All values below are estimates from a machine-learned model of what the named method would give, not calculations or measurements. Some random noise has been added.

For HfN (rock salt) on Si(001) with a single Ni interstitial at the interface (remark: an idealized interface), the minimum segregation energy (interface minus semiconductor interior, at the most favourable site) at the surrogate r2SCAN meta-GGA level of theory is -1.3 eV.
In the surrogate r2SCAN meta-GGA description of Al on the Si sublattice at the buried interface of LaGe-covered Si(001) (remark: an idealized interface), the interfacial segregation energy (energy at the preferred interface site, taking the semiconductor interior as zero) is about -1.0 eV.
Surrogate r2SCAN meta-GGA segregation energy (negative when the best interface site is more stable than a site inside the semiconductor) for the PdSi/Ge(111) interface with interstitial Al (remark: an idealized interface): -3.49 eV.
For an interface between Sb (arsenic type) and SiGe(001) containing the Co_i defect (remark: an idealized interface), the interface segregation energy (referenced to the dopant inside the semiconductor, negative if the best interface site attracts it) expected from surrogate r2SCAN meta-GGA is about -1.35 eV.
Surrogate r2SCAN meta-GGA segregation energy (negative when the best interface site is more stable than a site inside the semiconductor) for a single Te atom replacing Si placed at the ReSi-on-SiGe(001) interface (remark: an idealized interface): -2.2 eV.
If you need the segregation energy (final minus initial energy as the dopant leaves the semiconductor interior for the best interface site) for the ScNiSi/Si(111) interface with a substitutional Be atom (remark: an idealized interface), surrogate r2SCAN meta-GGA gives -1.55 eV.
